Estimates for ideal, clean interfaces

{"compound": "marcasite-type CuSe2 (010) on a trigonal MgI2 (0001) substrate", "method": "ML-r2SCAN+rVV10", "remark": "this method failed a lab check: work of separation", "work of separation [J/m²]": 0.21}
{"compound": "β-Ta2N (11-2-1) on a hexagonal MgB2 (10-10) substrate", "method": "ML-r2SCAN+rVV10", "work of separation [J/m²]": 4.49}
{"compound": "orthorhombic BaAg2 (011) on a trigonal MgBe2N2 (0001) substrate", "method": "ML-r2SCAN+rVV10", "remark": "this method failed a lab check: work of separation", "work of separation [J/m²]": 0.57}
{"compound": "anti-Ruddlesden–Popper Ca4Bi2O (001) on a cubic BAs (100) substrate", "method": "ML-r2SCAN+rVV10", "work of separation [J/m²]": 1.16}
{"compound": "monoclinic Pt6Si5 (001) on a hexagonal Be (10-10) substrate", "method": "ML-r2SCAN+rVV10", "work of separation [J/m²]": 3.49}
{"compound": "Ce(111) on HfO2(001) (tetragonal zirconia structure)", "method": "ML-r2SCAN+rVV10", "remark": "this method failed a lab check: a work of adhesion's change between two substrates", "work of separation [J/m²]": 1.91}
{"compound": "Y (0001) in contact with FeB-type HfSi (210)", "method": "ML-r2SCAN+rVV10", "remark": "this method has passed no lab check, and failed one on pairs that react", "work of separation [J/m²]": 2.65}
{"compound": "MoSi2-type OsAl2 (001) on a tetragonal ZrO2 (101) substrate", "method": "ML-r2SCAN+rVV10", "work of separation [J/m²]": 1.9}
{"compound": "tetragonal Hf3Si2 (100) on an orthorhombic Ta3I7 (001) substrate", "method": "ML-r2SCAN+rVV10", "remark": "this method failed a lab check: work of separation", "work of separation [J/m²]": 0.98}
{"compound": "orthorhombic Ag3PS4 (010) on a trigonal MgBr2 (0001) substrate", "method": "ML-r2SCAN+rVV10", "work of separation [J/m²]": 0.21}
{"compound": "cubic MgRh2O4 (100) on a cubic BaSnO3 (100) substrate", "method": "ML-r2SCAN+rVV10", "work of separation [J/m²]": 2.21}
{"compound": "rhombohedral Ti2O3 (0001) on a trigonal PtSe2 (0001) substrate", "method": "ML-r2SCAN+rVV10", "work of separation [J/m²]": 1.55}